{"formula": "ScNiSb (scandium nickel antimonide)", "sg": "F4̄3m, cubic", "case": "Hᵢ defect", "xc": "ML-HSE06", "remark": "further charges may be stable", "transition level above valence band (+1/0) [eV]": 0.28}
{"formula": "Cu₂ZrSeS₂", "sg": "C2/m, monoclinic", "case": "vanadium atom occupying a Zr lattice site", "xc": "ML-r2SCAN+rVV10 with HSE06 band edges", "remark": "further charges may be stable", "transition level above valence band (+1/0) [eV]": 0.08}
{"formula": "Rb₂Bi₂(SO₃)₃F₂", "sg": "Cm, monoclinic", "case": "F_O defect", "xc": "ML-r2SCAN with HSE06 band edges", "remark": "further charges may be stable", "transition level above valence band (+1/0) [eV]": 2.22}
{"formula": "V2MoO8", "sg": "Cm", "case": "N on O's site", "xc": "ML-r2SCAN with HSE06 band edges", "remark": "further charges may be stable", "transition level above valence band (+1/0) [eV]": 0.55}
{"formula": "MgZnTe₂ (magnesium zinc telluride)", "sg": "P3m1, trigonal", "case": "Zn_Te defect", "xc": "ML-r2SCAN+rVV10 with HSE06 band edges", "remark": "further charges may be stable", "transition level above valence band (+1/0) [eV]": 1.18}
{"formula": "ZnO (zinc(II) oxide)", "sg": "P6₃mc, hexagonal", "case": "As_Zn defect", "xc": "ML-HSE06", "remark": "further charges may be stable", "transition level above valence band (+1/0) [eV]": 2.47}
{"formula": "MgGa4As4S", "sg": "R3m", "case": "S on As's site", "xc": "ML-r2SCAN with HSE06 band edges", "remark": "further charges may be stable", "transition level above valence band (+1/0) [eV]": 1.54}
{"formula": "La₃YGe₄Mo₂N₁₂", "sg": "P4mm, tetragonal", "case": "O_N defect", "xc": "ML-r2SCAN with HSE06 band edges", "remark": "further charges may be stable", "transition level above valence band (+1/0) [eV]": 1.22}
{"formula": "BaTi₂O₆ (barium titanium oxide)", "sg": "P3̄1m, trigonal", "case": "Va_Ti defect", "xc": "ML-r2SCAN with HSE06 band edges", "remark": "further charges may be stable", "transition level above valence band (+1/0) [eV]": 1.12}
{"formula": "Ca₈Mn₅Ti₃O₂₄ (calcium manganese titanium oxide)", "sg": "P4/mmm, tetragonal", "case": "Co_Mn defect", "xc": "ML-r2SCAN with HSE06 band edges", "remark": "further charges may be stable", "transition level above valence band (+1/0) [eV]": 0.67}
{"formula": "Mg₃HfO₅ (magnesium hafnium oxide)", "sg": "Pc, monoclinic", "case": "Hᵢ defect", "xc": "ML-DD-RSH-CAM", "remark": "further charges may be stable", "transition level above valence band (+1/0) [eV]": 5.58}
{"formula": "LiPb₂B₅O₁₀", "sg": "P2₁/m, monoclinic", "case": "Va_B defect", "xc": "ML-r2SCAN with HSE06 band edges", "remark": "further charges may be stable", "transition level above valence band (+1/0) [eV]": 1.38}
{"formula": "BaHgSe2", "sg": "Pmc21", "case": "Ba on Hg's site", "xc": "ML-DD-RSH-CAM", "remark": "further charges may be stable", "transition level above valence band (+1/0) [eV]": 0.37}
{"formula": "BaF₂ (barium fluoride)", "sg": "Fm3̄m, cubic", "case": "Mn_Ba defect", "xc": "ML-r2SCAN with HSE06 band edges", "remark": "further charges may be stable", "transition level above valence band (+1/0) [eV]": 3.77}
{"formula": "InSc₃O₆ (indium scandium oxide)", "sg": "P1̄, triclinic", "case": "Sc_In defect", "xc": "ML-r2SCAN with HSE06 band edges", "remark": "further charges may be stable", "transition level above valence band (+1/0) [eV]": 0.59}
{"formula": "Cu₂CdGeSe₄ (copper cadmium germanium selenide)", "sg": "I4̄2m, tetragonal", "case": "Te_Cd defect", "xc": "ML-r2SCAN with HSE06 band edges", "remark": "further charges may be stable", "transition level above valence band (+1/0) [eV]": 0.37}
{"formula": "AsB", "sg": "F-43m", "case": "Co on As's site", "xc": "ML-HSE06", "remark": "further charges may be stable", "transition level above valence band (+1/0) [eV]": 0.12}
{"formula": "Ba₆Al₂TeO₁₂", "sg": "Fmmm, orthorhombic", "case": "K_Ba defect", "xc": "ML-DD-RSH-CAM", "remark": "further charges may be stable", "transition level above valence band (+1/0) [eV]": 0.93}
{"formula": "HfTi3Ge4Se12", "sg": "P21", "case": "interstitial H", "xc": "ML-DD-RSH-CAM", "remark": "further charges may be stable", "transition level above valence band (+1/0) [eV]": 0.72}
{"formula": "Ca₄YO(BO₃)₃ (yttrium calcium oxoborate)", "sg": "Cm, monoclinic", "case": "Va_O defect", "xc": "ML-DD-RSH-CAM", "remark": "further charges may be stable", "transition level above valence band (+1/0) [eV]": 5.91}
{"formula": "AgIn3P2Se2", "sg": "P-4m2", "case": "F on Se's site", "xc": "ML-HSE06", "remark": "further charges may be stable", "transition level above valence band (+1/0) [eV]": 0.92}
{"formula": "Li₆Nb₂Te₈PbS", "sg": "R3̄m, rhombohedral", "case": "Va_Te defect", "xc": "ML-DD-RSH-CAM", "remark": "further charges may be stable", "transition level above valence band (+1/0) [eV]": 0.75}
{"formula": "BaPdTeO₆", "sg": "P312, trigonal", "case": "La_Ba defect", "xc": "ML-HSE06", "remark": "further charges may be stable", "transition level above valence band (+1/0) [eV]": 2.34}
{"formula": "B₁₆BiAs₈P₇", "sg": "I4̄, tetragonal", "case": "B_P defect", "xc": "ML-HSE06", "remark": "further charges may be stable", "transition level above valence band (+1/0) [eV]": 0.01}
{"formula": "Ca4P6O19", "sg": "P-1", "case": "F on O's site", "xc": "ML-r2SCAN with HSE06 band edges", "remark": "further charges may be stable", "transition level above valence band (+1/0) [eV]": 4.65}
{"formula": "Mg2SnGeAs4", "sg": "I-4", "case": "N on Ge's site", "xc": "ML-r2SCAN with HSE06 band edges", "remark": "further charges may be stable", "transition level above valence band (+1/0) [eV]": 0.84}
{"formula": "Cd4BeSe5", "sg": "I-4", "case": "F on Se's site", "xc": "ML-HSE06", "remark": "further charges may be stable", "transition level above valence band (+1/0) [eV]": 1.76}
{"formula": "BiGaO₃ (bismuth gallium oxide)", "sg": "R3̄, rhombohedral", "case": "N_O defect", "xc": "ML-r2SCAN with HSE06 band edges", "remark": "further charges may be stable", "transition level above valence band (+1/0) [eV]": 0.72}
{"formula": "ScInAl₂O₆ (scandium indium aluminum oxide)", "sg": "Pna2₁, orthorhombic", "case": "Va_Sc defect", "xc": "ML-r2SCAN with HSE06 band edges", "remark": "further charges may be stable", "transition level above valence band (+1/0) [eV]": 1.27}
{"formula": "LaInO3", "sg": "Pnma", "case": "Br on O's site", "xc": "ML-r2SCAN with HSE06 band edges", "remark": "further charges may be stable", "transition level above valence band (+1/0) [eV]": 4.29}
{"formula": "Y₂Mo₄O₁₅ (yttrium molybdenum oxide)", "sg": "P2₁/c, monoclinic", "case": "Cl_O defect", "xc": "ML-HSE06", "remark": "further charges may be stable", "transition level above valence band (+1/0) [eV]": 3.66}
{"formula": "Zn2BeSe3", "sg": "Cmc21", "case": "Se on Be's site", "xc": "ML-r2SCAN+rVV10 with HSE06 band edges", "remark": "further charges may be stable", "transition level above valence band (+1/0) [eV]": 0.71}